Estimates, from a fitted model

For each compound: ML-estimated modulus of compression [GPa]; ML-estimated thermal conductivity [W/m·K]
K0.76Ba0.24O2 31, 1.1
As0.2P0.8 30, 11
BeGeP2 90, 56
Fe5Ge3O12 150, 5.2
Dy2Se3 71, 1.5
Cd0.7215Hg0.2405Fe0.098Si0.94Se2.989 42, 0.9
Y2Te3O12 120, 4.0
trigonal Ni2Si3 (P-3m1) 160, 51
Mg4Si2O9H2 100, 5.9
Rb0.9K0.1H 11, 1.7
C3Mg9N10 90, 6.6
Al2SrKF9 60, 2.0
Cs2N3 14, 1.2
V2TiO7 58, 3.9
Co3Al2(GeO4)3 180, 4.4
Pd4CeSb12 80, 5.2
RhBa2N4 64, 3.1
La0.1Nd1.9O3 140, 2.4
Cr1.25Mn3.75Si3 160, 5.8
CdTi3C2 160, 29
Si0.04Ge0.96 75, 15
In5CoEu 65, 31
Mg3La4O10 130, 3.7
Sc0.9Pd0.1 64, 7.6